Machine-learning estimates for real and hypothetical materials (not calculations).

[ML-r²SCAN with HSE06 band edges] BAs (110) covered by YGa2 (remark: this method failed a lab check): n-type barrier height = 1.52 eV
[ML-DFT (r2SCAN)] KLi4NbO5 [P-1]: enthalpy of formation = -2.42 eV per atom
[ML-r²SCAN+D3] non-crystalline S60Sb21Te19 (remark: a learned potential made the glass): formation energy E_f = -0.04 eV per atom
[ML-r²SCAN+rVV10] TiC5H5Cl3 [P21/m]: valence-band hole effective mass = 3.3 m₀
[ML-DFT (r2SCAN)] GaSb5O12 [R-3m], at 300 K: isotopically pure lattice thermal conductivity = 4.1 W/(m K)
[ML-r²SCAN+rVV10] KMgSmBr6 [I41/amd]: valence-band hole effective mass = 3.6 m₀
[ML-DFT (r2SCAN)] MnVAg2 [P4/mmm]: intraband plasma frequency = 4.17 eV
[ML-r²SCAN on a learned potential's paths] LiCd2GaS4 [Pmn21], interstitial gallium diffusion, ion charge: 1, path: the easiest: diffusion barrier = 0.90 eV